These calculated values have been blurred a little, so none is exact.

The value we adopt for the approximate r2SCAN meta-GGA E_seg (from bulk Ge) of aluminum occupying the germanium site at the interface of GaAs grown on (001)-oriented germanium (at a coverage of 1.55 × 10¹⁴ atoms cm⁻²) is about -0.74 eV.
With the approximate HSE06 hybrid DFT functional, the segregation energy from bulk Si0.5Ge0.5 for interfacial H_i in Si0.5Ge0.5/Si(110) (at a coverage of 1.19 × 10¹⁴ atoms cm⁻²) (remark: the alloy is an ordered stand-in) works out to about 0.0 eV.
The segregation energy from bulk In0.5Al0.5P obtained with approximate r2SCAN meta-GGA for B in place of Al, Ga or In at the interface of In0.5Al0.5P on In0.5Ga0.5P(001) (1.55×10¹⁴ per cm²) is about -0.04 eV.
For Fe incorporated on Al or In sites at the In0.5Al0.5As/InP(001) heterojunction interface (at a coverage of 1.43 × 10¹⁴ atoms cm⁻²), the approximate r2SCAN meta-GGA segregation energy from bulk In0.5Al0.5As is -0.2 eV.
Based on approximate r2SCAN meta-GGA, the E_seg (from bulk Ge) for interstitial lithium at the interface of germanium grown on (001)-oriented Si0.25Ge0.75 (at a coverage of 1.59 × 10¹⁴ atoms cm⁻²) (remark: the alloy is an ordered stand-in) is estimated at about -0.05 eV.
What does approximate r2SCAN meta-GGA give for the segregation energy from bulk Si0.75Ge0.25 of Sb in place of Ge or Si at the interface of Si on Si0.75Ge0.25(001) (0.83×10¹⁴ per cm²) (remark: the alloy is an ordered stand-in)? about 0.00 eV.
Density functional theory with approximate r2SCAN meta-GGA puts the segregation energy from bulk Si0.75Ge0.25 for Be replacing Ge or Si at the interface between Si0.75Ge0.25 and the Si(110) substrate (at a coverage of 1.19 × 10¹⁴ atoms cm⁻²) (remark: the alloy is an ordered stand-in) at 0.03 eV.
If approximate HSE06 hybrid DFT is used for a substitutional Be impurity (Ge or Si site) at the Ge-on-Si(001) interface (at a coverage of 1.69 × 10¹⁴ atoms cm⁻²), the resulting E_seg (from bulk Si) is about -1.1 eV.
System: Sb substituting for P at the In0.5Al0.5P/In0.5Ga0.5P(001) heterointerface (at a coverage of 1.55 × 10¹⁴ atoms cm⁻²); functional: approximate HSE06 hybrid DFT; segregation energy from bulk In0.5Ga0.5P: about -0.03 eV.
Q: What is the approximate HSE06 hybrid DFT segregation energy from bulk GaAs for Si incorporated on Ga or In sites at the In0.25Ga0.75As/GaAs(001) heterojunction interface (at a coverage of 1.56 × 10¹⁴ atoms cm⁻²)? A: about -0.05 eV.
